Properties predicted by machine learning for real and hypothetical materials

## monoclinic Ru5Pd4Co [C2/c]
ML-r2SCAN results
plasma frequency: 4.11 eV

## tetragonal ordered Sc3In0.75Ga0.25 [P4/mmm]
ML-r2SCAN results
plasma frequency: 2.55 eV

## rhombohedral Co2Tc5 [R-3m]
ML-r2SCAN results
plasma frequency: 4.62 eV

## monoclinic Ni7Zr3As4 [C2/m]
ML-r2SCAN results
plasma frequency: 2.11 eV

## Sr3Ca4Cu2Ag14 [R-3m]
ML-r2SCAN results
plasma frequency: 4.04 eV

## tetragonal WNiPd6 [P4/mmm]
ML-r2SCAN results
plasma frequency: 2.97 eV

## tetragonal Rh6Ir4La [I-42m]
ML-r2SCAN results
plasma frequency: 3.87 eV

## Pt3GaSi2 [P21/m]
ML-r2SCAN results
plasma frequency: 4.24 eV

## tetragonal ZrZnSc2N [P4/mmm]
ML-r2SCAN results
plasma frequency: 3.14 eV

## hexagonal In2PdHf6 [P-62m]
ML-r2SCAN results
plasma frequency: 3.71 eV

## monoclinic PaCF [C2/m]
ML-r2SCAN results
plasma frequency: 2.12 eV

## monoclinic Al16AsPd12Pt3 [Pm]
ML-r2SCAN results
plasma frequency: 4.68 eV